Q: What does ML-r2SCAN give for Sc$_4$Hf$_3$SrAs$_3$P$_4$ (P2/c, monoclinic)?
A: The optical reflectivity R at 633 nm is 35.4 %.